## monoclinic Ag₂BiS₄Sc (P2/m, monoclinic)
ML-r2SCAN shifted to the HSE06 gap results
predicted onset above band gap: 0.965 eV

## trigonal As₃Ba₂BiIn₄O₁₄ (P3, trigonal)
ML-r2SCAN shifted to the HSE06 gap results
predicted onset above band gap: 0.223 eV

## C12H36Cl3CrO6P6 (R-3)
ML-r2SCAN+rVV10 shifted to the HSE06 gap results
predicted onset above band gap: 0.244 eV

## monoclinic Fr₁₆I₂₀KNa₃ (Pc, monoclinic)
ML-r2SCAN shifted to the HSE06 gap + SOC results
predicted onset above band gap: 0.157 eV

## tetragonal B₂N₄Sr₃ (I4/mmm, tetragonal)
ML-r2SCAN shifted to the HSE06 gap results
predicted onset above band gap: 0.975 eV

## SbI2Cl (Immm)
ML-r2SCAN+rVV10 shifted to the HSE06 gap results
predicted onset above band gap: 0.331 eV

## C26H30N8PtS4 (P-1)
ML-r2SCAN+rVV10 shifted to the HSE06 gap results
predicted onset above band gap: 0.038 eV

## cubic AgBeSb (F4̄3m, cubic)
ML-r2SCAN+rVV10 shifted to the HSE06 gap results
predicted onset above band gap: 0.709 eV

## rhombohedral Mg₄Nb₂O₁₂W (R3m, rhombohedral)
ML-r2SCAN shifted to the HSE06 gap results
predicted onset above band gap: 0.156 eV

## monoclinic CeGdK₂Se₄ (P2/m, monoclinic)
ML-r2SCAN+rVV10 shifted to the HSE06 gap results
predicted onset above band gap: 0.292 eV

## monoclinic Fe₂O₁₄Si₄Zn₃ (C2/c, monoclinic)
ML-r2SCAN+U shifted to the HSE06 gap results
predicted onset above band gap: 0.069 eV

## Y2ThS5 (Pnma)
ML-r2SCAN+rVV10 shifted to the HSE06 gap results
predicted onset above band gap: 0.612 eV

## trigonal As₂S₈SnSr (P3̄, trigonal)
ML-r2SCAN shifted to the HSE06 gap results
predicted onset above band gap: 0.350 eV

## trigonal Ca₂O₃V (P3̄m1, trigonal)
ML-r2SCAN+U shifted to the HSE06 gap results
predicted onset above band gap: 0.200 eV

## trigonal F₆LiPbTl (P312, trigonal)
ML-r2SCAN shifted to the HSE06 gap results
predicted onset above band gap: 0.329 eV

## BeAlBO4 (Pc)
ML-r2SCAN shifted to the HSE06 gap results
predicted onset above band gap: 0.366 eV